Estimates, from a fitted model

For each compound: ML-estimated band gap energy [electron volts]; ML-estimated thermal conductivity [W/(m K)]; ML-estimated volume per atom [Å³]; ML-estimated polycrystalline Young's modulus [gigapascals]
Ge0.01Si1.99Te3 | 1.9 2.1 32 23.7
AgAlSiSe4 | 2.9 0.71 24 52
Li3HoMo2O6 | 2.5 3.8 10.1 162
K2GeH6 | 3.1 1.9 14.0 26.0
Rb1.92Cs0.08Se | 2.6 1.3 43 17.3
Mn0.9Mg2.1As2 | 1.4 3.5 21 85
RbCu3TiSe4 | 1.7 1.1 24 42.7
calcium arsenide | 1.6 2.8 28 61